Estimated by a model fitted to DFT

[ML-estimated HSE06] ferroelectric orthorhombic HfO2, Mg on the Hf sublattice and O at a site normally held by Hf side by side: complex binding energy with E_F at mid-gap = 0.56 eV